Surrogate-model predictions

Within ML-r2SCAN, Ta_Al bound to a nearest-neighbour Al vacancy in charge state -1 in AlN (wurtzite) is found to have an energy barrier for diffusion (excluding formation) of 3.02 eV. Within estimated r2SCAN, the Pt interstitial in charge state +3 in ZnO (wurtzite) is found to have a rate-limiting migration barrier of 1.14 eV. Within ML-estimated r2SCAN, the C interstitial, q = -2 in ZnSe [F-43m] (zinc-blende) is found to have a kinetic barrier to long-range diffusion of 1.01 eV. Within ML-predicted r2SCAN, C in interstitial configuration [0] in monoclinic ZrO2 is found to have an activation energy for migration of 2.15 eV. Within ML-HSE06, the +1 state of the interstitial Hf atom in SiC [F-43m] (3C) is found to have a kinetic barrier to long-range diffusion of 1.75 eV. Ta interstitial [+5] in rutile TiO2 was studied in ML-estimated HSE06, where its hopping barrier for long-range diffusion equals 1.4 eV. Interstitial Mn in charge state +3 in Sc2O3 [Ia-3] (bixbyite) was studied in ML-estimated HSE06, where its migration barrier equals 1.29 eV. Sb_i(+1) in SiO2 [P3221] (α-quartz) was studied in ML-r2SCAN, where its hopping barrier for long-range diffusion equals 0.55 eV. Co migration by the interstitial mechanism in YF3 [Pnma] (orthorhombic, charge +2) was studied in estimated HSE06, where its diffusion barrier equals 1.68 eV. Sr in interstitial configuration carrying total charge +2 in SnO (tetragonal) was studied in estimated r2SCAN, where its energy barrier for diffusion (excluding formation) equals 0.8 eV. La on the Si site paired with a Si vacancy in NiSi2 [Fm-3m] (fluorite-type) was studied in estimated r2SCAN, where its hopping barrier for long-range diffusion equals 2.16 eV. Interstitial W in the +3 charge state in Al2O3 (corundum) was studied in ML-estimated HSE06, where its migration energy equals 3.62 eV. Within estimated r2SCAN, diffusing N interstitials [+1] in monoclinic HfO2 is found to have a migration barrier of 2.3 eV. Br interstitial, q = -1 in ZnS (zinc-blende) was studied in ML-predicted HSE06, where its hopping barrier for long-range diffusion equals 0.63 eV. Within ML-estimated HSE06, Ni migration by the interstitial mechanism in CaF2 [Fm-3m] (fluorite-type, charge +1) is found to have a migration enthalpy of 1.64 eV. Within ML-r2SCAN, Ar_i, q = 0 in cuprite Cu2O is found to have a migration barrier of 0.35 eV.